Estimates, from a fitted model

# ML-estimated thermal conductivity [W/(m K)]
Ca0.08Mg0.92O 12.2
SrH2Hg2O4 (P4/nbm) 1.21
LaRh4P12 7.4
Gd2.94Ba0.06Fe5O12 4.32
Rb3Bi2I6Cl3 (P-3m1) 0.245
CaRbCl3 (Pm-3m) 1.64
LaPSe3 1.06
BeEu2I8 0.81
CuSbSCl2 0.95
Li3AsSe3 1.10
CeMn0.2Rh1.8P2 3.96
CrN2 56
Cs2P 0.59
AlKTe2 1.21
Sr2O3 2.75
Cu0.75Ag0.2In0.94Bi0.06Te2 1.61
PtZnI2O8 1.95
LuO2 (P4_2/mnm) 7.2
Sn2PH3CO3F2 1.20
MnP3O6 3.21
Ga2Mn3As4 4.67
Lu2Yb2Dy2Si6O21 4.25
Rb0.3K0.7B5.67 34.9
Ba3SiBr2 0.74